Estimates, from a fitted model

For each compound: ML-estimated work function φ [electronvolts]; ML-estimated bulk modulus [GPa]
NiAsO = 5.0 138
In0.874Ba0.076O = 4.3 99
NaP2Ru2 = 2.6 88
ZrO0.49Se1.51 = 4.9 54
SrBi2Br = 4.0 34.7
Zr0.6Sc0.4 = 3.6 73
GdAl3Ge3 = 4.1 72
Ca3IrN = 2.5 75
LiBi(PSe3)2 = 5.2 29.4
In2S2Se = 5.2 33.5
Ba0.61La0.39MnO3 = 4.6 148
ScV0.8439Ni0.0261Sb = 3.8 87
Ta3N = 3.7 264
Sc2O = 3.2 119
TiC0.9408O0.0192 = 4.4 243
YYb6S8 = 3.0 68
Zn4Co = 4.3 109
Nb0.9Ta0.1C = 4.0 306
In2Pd = 4.3 92
Cs2SeS6 = 4.1 11.3
HfMg6 = 3.7 48.2
Cs4Ca2Mg(SiN3)2 = 2.5 55
CuV(MnSe3)2 = 5.1 43.8
TiSn = 4.3 101